ML-DFT (r2SCAN) predicts that Zr12BW3N23 (R3) (temperature: 300) has an isotopically pure average lattice thermal conductivity at 300 K (r2SCAN, BTE) of 4.1 W/m·K.
ML-DFT (r2SCAN) gives Ca2ErNbO6 (P21/c) (temperature: 300) an isotopically pure average lattice thermal conductivity at 300 K (r2SCAN, BTE) of 2.99 W/m·K.
ML-DFT (r2SCAN) gives In$_{2}$Al$_{4}$Sr$_{9}$P$_{12}$ (P1) (300 K) a κ$_{L}$ (isotopically pure) of 1.76 W/m·K.
ML-DFT (r2SCAN) gives PtSiS (R3) (temperature: 300) an isotopically pure average lattice thermal conductivity at 300 K (r2SCAN, BTE) of 35 W/m·K.
ML-DFT (r2SCAN) gives TcIn$_{8}$As$_{7}$S$_{32}$ (I$\bar{4}$) an isotopically pure average lattice thermal conductivity at 300 K (r2SCAN, BTE) of 1.02 W/m·K.
ML-DFT (r2SCAN) predicts that Sn$_{2}$Ba$_{3}$O$_{7}$ (I4/mmm) (temperature: 300) has an isotopically pure average lattice thermal conductivity at 300 K (r2SCAN, BTE) of 5.4 W/m·K.
ML-DFT (r2SCAN) gives DyTbGe$_{2}$O$_{7}$ (P4$_{2}$/nmc) an isotopically pure average lattice thermal conductivity at 300 K (r2SCAN, BTE) of 3.9 W/m·K.
ML-DFT (r2SCAN) predicts that Sm$_{2}$O$_{2}$CN$_{2}$ (P$\bar{3}$m1) (300 K) has a κ$_{L}$ (isotopically pure) of 9.1 W/m·K.
ML-DFT (r2SCAN) predicts that Ta$_{2}$YK$_{3}$O$_{8}$ (P$\bar{3}$m1) (temperature: 300) has an isotopically pure average lattice thermal conductivity at 300 K (r2SCAN, BTE) of 1.07 W/m·K.
ML-DFT (r2SCAN) gives Ca4TcN5 (I4) (at 300 K) a κ$_{L}$ (isotopically pure) of 6.3 W/m·K.
ML-DFT (r2SCAN) predicts that Nb$_{2}$Ba$_{3}$O$_{8}$ (R$\bar{3}$) (300 K) has a κ$_{L}$ (isotopically pure) of 1.26 W/m·K.
ML-DFT (r2SCAN) gives Ca2SiO4 (P212121) (at 300 K) a κ$_{L}$ (isotopically pure) of 3.4 W/m·K.
ML-r²SCAN+rVV10 gives LaLi$_{5}$SO$_{3}$ (Pm) an isotopically pure average lattice thermal conductivity at 300 K (r2SCAN, BTE) of 2.92 W/m·K.
ML-DFT (r2SCAN) predicts that HgCuSr$_{3}$Na$_{3}$O$_{12}$ (I$\bar{4}$m2) (300 K) has a κ$_{L}$ (isotopically pure) of 1.80 W/m·K.
ML-DFT (r2SCAN) gives IrYPb$_{3}$O$_{6}$ (R$\bar{3}$c) (300 K) a κ$_{L}$ (isotopically pure) of 2.36 W/m·K.
ML-r²SCAN+rVV10 predicts that In$_{6}$Cd$_{2}$Ge$_{2}$AsP$_{9}$ (P1) has an isotopically pure average lattice thermal conductivity at 300 K (r2SCAN, BTE) of 18.2 W/m·K.
ML-r²SCAN+rVV10 gives TlGeAsO$_{6}$ (P$\bar{3}$1c) an isotopically pure average lattice thermal conductivity at 300 K (r2SCAN, BTE) of 11.5 W/m·K.
ML-r²SCAN+rVV10 predicts that ScLa$_{3}$Se$_{6}$ (R$\bar{3}$) has an isotopically pure average lattice thermal conductivity at 300 K (r2SCAN, BTE) of 1.96 W/m·K.
ML-DFT (r2SCAN) predicts that PdRb$_{2}$Br$_{2}$Cl$_{2}$ (Pca2$_{1}$) (300 K) has a κ$_{L}$ (isotopically pure) of 0.46 W/m·K.
ML-r²SCAN+U gives Zr$_{2}$CoMn$_{2}$O$_{14}$Te$_{2}$ (P$\bar{1}$) (300 K) a κ$_{L}$ (isotopically pure) of 4.1 W/m·K.
ML-r²SCAN+rVV10 predicts that SnCrS$_{3}$ (P2$_{1}$/m) (300 K) has a κ$_{L}$ (isotopically pure) of 5.7 W/m·K.
ML-r²SCAN+rVV10 gives Ga$_{3}$TlP$_{4}$ (Pnc2) (temperature: 300) an isotopically pure average lattice thermal conductivity at 300 K (r2SCAN, BTE) of 23.5 W/m·K.
ML-DFT (r2SCAN) gives monoclinic yttrium oxyhydroxide (300 K) a κ$_{L}$ (isotopically pure) of 8.5 W/m·K.
ML-DFT (r2SCAN) gives YbSr$_{18}$H$_{6}$N$_{9}$Cl$_{5}$ (P$\bar{4}$) (300 K) a κ$_{L}$ (isotopically pure) of 1.68 W/m·K.